Task: estimate the ML-r²SCAN+rVV10 result for amorphous 70Ta2O5·16La2O3·14Nb2O5 (remark: a learned potential made the glass).
Answer: ΔEf -3.13 eV/atom